Surrogate-model predictions

Q: What does estimated r2SCAN+rVV10 give for P63/mmc Ti3Al(10-10) on I4/mmm In(110)?
A: The separation work is 2.68 J/m2.

Task: estimate the estimated r2SCAN+rVV10 result for cubic Ta(110) on a tetragonal BaHBr(001) substrate (remark: this method failed a lab check: work of separation).
Answer: separation work 0.62 J/m2

Q: What does estimated r2SCAN+rVV10 give for Ag(001) on C-ended Ti3AlC(001) (remark: this method has passed no lab check, and failed one on pairs that react)?
A: The ideal work of separation (W_sep) is 2.03 J/m2.

Q: What does estimated r2SCAN+rVV10 give for hexagonal Ta4AlC3(0001) on a cubic IrSb3(110) substrate (remark: this method failed a lab check: work of separation)?
A: The separation work is 2.98 J/m2.